| compound | symmetry | theory | isotropic surface stress f (tensile positive) [N/m] |
|---|---|---|---|
| Cd7In(110) slab | Fm-3m | ML-DFT (r2SCAN) | 1.0 |